ML-r2SCAN gives neutral Va_Si in Ta2Si (ditantalum silicide) (I4/mmm) (Si-rich) an E_form of 3.0 eV.
ML-HSE06 predicts that BiIrS (Pmc2_1) has a predicted band gap Eg of 1.1 eV.
ML-r2SCAN predicts that BeAl2Te4 (I-4) has an ion-clamped dielectric constant (r²SCAN) of 7.2.
ML-r2SCAN predicts that Si (001) contacted by SnP3 has an interfacial energy per unit area (γ_int) of 0.6 J m⁻².
ML-r2SCAN+rVV10 with HSE06 band edges predicts that BaO (100) covered by K3OI (110) has a valence-band offset (K3OI minus BaO) of 0.9 eV.
ML-HSE06 + spin-orbit coupling gives In0.3125Ga0.6875As0.375Sb0.625/In0.25Al0.625Ga0.125As on InAs0.375Sb0.625(110) (remark: this method failed a lab check) a conduction-band offset (In0.25Al0.625Ga0.125As minus In0.3125Ga0.6875As0.375Sb0.625) of 0.2 eV.
ML-r2SCAN predicts that Mg3Cu4Ga (R-3m) has a formation enthalpy of -0.1 eV per atom.
ML-HSE06 with spin-orbit coupling where it matters, over all directions predicts that LaYSc4O9 (P6_3cm) has a me* of 1.2 m_0.
ML-r2SCAN gives a-Si0.97Ti0.03O1.769N0.154 (remark: a learned potential made the glass) an εs of 4.3.
ML-r2SCAN predicts that Fe8Ni3Pd6Pt2Au2 (P21/m) has a plasma energy ħω_p of 4.9 eV.
ML-r2SCAN+rVV10 gives SrCo2 (P6_3/mmc) a formation enthalpy of 0.3 eV per atom.
ML-r2SCAN predicts that La2Pd2SiAs (P-6m2) has a G of 36 GPa.
ML-r2SCAN+rVV10 with HSE06 band edges gives the RuAl (110)/LiTaO3 (10−10) interface a Schottky barrier height for electrons of 1.4 eV.
ML-r2SCAN predicts that Ta3W2Mo4 (P-3m1) has a formation enthalpy of -0.2 eV per atom.
ML-r2SCAN+rVV10 with HSE06 band edges predicts that Fm-3m ScN(100) on F-43m ZnS(110) has a valence-band offset (ScN minus ZnS) of 1.0 eV.
ML-r2SCAN+rVV10 predicts that amorphous Si77Al23 oxynitride with 72% N (remark: a learned potential made the glass) has a ΔE_form of -1.6 eV per atom.